# Predictions of a model fitted to DFT for known or invented materials (not first-principles results)

With ML-r2SCAN+rVV10, we obtain for melt-quenched amorphous (Al2O3)0.317(SnO2)0.621(Nb2O5)0.062 (remark: a learned potential made the glass) a volumetric mass density of 5.16 g/cc.
With ML-r2SCAN+rVV10 with HSE06 band edges, we obtain for P on As's site in CdAs2 [I4122] (in the growth that favours it most) (remark: further charges may be stable) a formation energy (E_F = E_g/2) of 0.08 eV.
Calculations on AgGaGeSe4 [I-4] with ML-r2SCAN+rVV10 yield a lattice contribution to the thermal conductivity at 300 K (directional average, single isotope per element, r2SCAN + BTE) of 2.28 W/m·K.
With ML-r2SCAN+rVV10, we obtain for two-layer Sr2FeO3F (remark: this method failed a lab check) an interlayer separation energy of 0.412 J m-2.